amorphous lanthanum silicon oxynitride (La$_{0.63}$Si$_{0.37}$O$_{1.354}$N$_{0.22}$); ML-DFT-r2SCAN (remark: a learned potential made the glass); estimated gap with tail states: 3.49 eV
a-Te$_{0.71}$As$_{0.13}$Si$_{0.09}$Ge$_{0.07}$; ML-DFT-HSE06 (remark: a learned potential made the glass); estimated gap without tail states: 1.37 eV
a-S$_{0.65}$Ga$_{0.21}$Si$_{0.1}$As$_{0.04}$; ML-r²SCAN+D3 (remark: a learned potential made the glass); estimated gap without tail states: 2.24 eV
amorphous Ga60Sb15Se25; ML-r²SCAN+D3 (remark: a learned potential made the glass); estimated gap without tail states: 1.46 eV
a-Sr$_{0.48}$La$_{0.38}$Si$_{0.14}$O$_{1.33}$; ML-DFT-r2SCAN (remark: a learned potential made the glass); estimated gap with tail states: 3.57 eV
amorphous Sb96La4 oxide; ML-DFT-HSE06 (remark: a learned potential made the glass); estimated gap with tail states: 3.43 eV
amorphous silicon titanium aluminum oxynitride (Si$_{0.44}$Ti$_{0.29}$Al$_{0.27}$O$_{1.333}$N$_{0.354}$); ML-DFT-r2SCAN (remark: a learned potential made the glass); estimated gap with tail states: 2.18 eV
amorphous Ge68Sc32 oxynitride with 13% N; ML-DFT-r2SCAN (remark: a learned potential made the glass); estimated gap with tail states: 3.15 eV
amorphous silicon magnesium oxynitride (Si$_{0.83}$Mg$_{0.17}$O$_{1.619}$N$_{0.141}$); ML-DFT-HSE06 (remark: a learned potential made the glass); estimated gap with tail states: 5.03 eV
amorphous As24Sb15Te35S26; ML-DFT-HSE06 (remark: a learned potential made the glass); estimated gap without tail states: 1.61 eV
a-Si$_{0.72}$Al$_{0.15}$Ta$_{0.13}$O$_{1.99}$; ML-DFT-HSE06 (remark: a learned potential made the glass); estimated gap with tail states: 5.14 eV
amorphous Si53Sc28Ta19 oxynitride with 40% N; ML-DFT-r2SCAN (remark: a learned potential made the glass); estimated gap with tail states: 2.76 eV
amorphous As39Al32La29 oxide; ML-DFT-r2SCAN (remark: a learned potential made the glass); estimated gap with tail states: 3.90 eV
a-Si$_{0.61}$Mg$_{0.22}$Al$_{0.17}$O$_{1.7}$; ML-DFT-HSE06 (remark: a learned potential made the glass); estimated gap with tail states: 5.57 eV
a-Si$_{0.55}$La$_{0.36}$Y$_{0.09}$O$_{1.78}$; ML-DFT-r2SCAN (remark: a learned potential made the glass); estimated gap with tail states: 4.58 eV
a-S$_{0.51}$Sb$_{0.33}$Ge$_{0.16}$; ML-r²SCAN+D3 (remark: a learned potential made the glass); estimated gap without tail states: 1.58 eV
a-As$_{0.44}$Se$_{0.31}$S$_{0.2}$Ge$_{0.05}$; ML-DFT-HSE06 (remark: a learned potential made the glass); estimated gap without tail states: 2.27 eV
amorphous Al57Sc20As16Ta7 oxide; ML-DFT-r2SCAN (remark: a learned potential made the glass); estimated gap with tail states: 3.93 eV
a-Si$_{0.52}$Mg$_{0.41}$Al$_{0.07}$O$_{1.55}$; ML-DFT-r2SCAN (remark: a learned potential made the glass); estimated gap with tail states: 4.29 eV
a-Mg$_{0.42}$Ge$_{0.3}$Sr$_{0.28}$O$_{1.3}$; ML-DFT-HSE06 (remark: a learned potential made the glass); estimated gap with tail states: 4.64 eV
a-S$_{0.76}$Te$_{0.24}$; ML-r²SCAN+D3 (remark: a learned potential made the glass); estimated gap without tail states: 1.52 eV
amorphous Si67Y33 oxynitride with 27% N; ML-DFT-r2SCAN (remark: a learned potential made the glass); estimated gap with tail states: 3.69 eV
a-Se$_{0.74}$Si$_{0.26}$; ML-DFT-HSE06 (remark: a learned potential made the glass); estimated gap without tail states: 2.79 eV
amorphous Sb16Si8S71Se5; ML-DFT-HSE06 (remark: a learned potential made the glass); estimated gap without tail states: 2.30 eV
a-La$_{0.55}$Si$_{0.38}$Ti$_{0.07}$O$_{1.72}$; ML-DFT-HSE06 (remark: a learned potential made the glass); estimated gap with tail states: 5.19 eV
amorphous Ge54Mg28Al18 oxynitride with 17% N; ML-DFT-HSE06 (remark: a learned potential made the glass); estimated gap with tail states: 3.87 eV
a-Se$_{0.74}$Ge$_{0.26}$; ML-DFT-HSE06 (remark: a learned potential made the glass); estimated gap without tail states: 2.39 eV
amorphous silicon aluminum tantalum oxynitride (Si$_{0.75}$Al$_{0.21}$Ta$_{0.04}$O$_{1.101}$N$_{0.542}$); ML-DFT-HSE06 (remark: a learned potential made the glass); estimated gap with tail states: 4.24 eV
a-Se$_{0.5}$Sb$_{0.21}$Si$_{0.2}$Ge$_{0.09}$; ML-r²SCAN+D3 (remark: a learned potential made the glass); estimated gap without tail states: 1.56 eV
amorphous Al89La11 oxynitride with 18% N; ML-DFT-HSE06 (remark: a learned potential made the glass); estimated gap with tail states: 4.23 eV
a-As$_{0.71}$S$_{0.11}$Ga$_{0.1}$Si$_{0.08}$; ML-DFT-HSE06 (remark: a learned potential made the glass); estimated gap without tail states: 1.81 eV
amorphous Si75Mg16Sc9 oxynitride with 16% N; ML-DFT-HSE06 (remark: a learned potential made the glass); estimated gap with tail states: 4.67 eV